Learned estimates of DFT results for known or invented materials (not calculations).

Zn7As10 (Fdd2, No. 43) was studied in ML-r²SCAN shifted to the HSE06 gap, where its efficiency of an ideal solar cell 0.5 μm thick by direct absorption equals 23.5 %.
Within ML-r²SCAN shifted to the HSE06 gap, KLaP4O12 (P21/c) is found to have an efficiency of an ideal solar cell 0.5 μm thick by direct absorption of 0.0 %.
C27H34N6RuSi3 (R3) was studied in ML-r²SCAN+rVV10 shifted to the HSE06 gap, where its efficiency of an ideal solar cell 0.5 μm thick by direct absorption equals 0.4 %.
Within ML-r²SCAN shifted to the HSE06 gap, InPF6 (Pm) is found to have an efficiency of an ideal solar cell 0.5 μm thick by direct absorption of 0.0 %.
K3TaSe2S2 (C2221) was studied in ML-r²SCAN+rVV10 shifted to the HSE06 gap, where its efficiency of an ideal solar cell 0.5 μm thick by direct absorption equals 2.0 %.
K2FrYCl6 (P21/c) was studied in ML-r²SCAN+rVV10 shifted to the HSE06 gap, where its efficiency of an ideal solar cell 0.5 μm thick by direct absorption equals 0.0 %.
Within ML-r²SCAN shifted to the HSE06 gap+SOC, Rb2Ge3Br8 (C2/m) is found to have an efficiency of an ideal solar cell 0.5 μm thick by direct absorption of 2.1 %.
Sn3Mn3Ta2O16 (P1, No. 1) was studied in ML-r²SCAN+U shifted to the HSE06 gap, where its efficiency of an ideal solar cell 0.5 μm thick by direct absorption equals 10.2 %.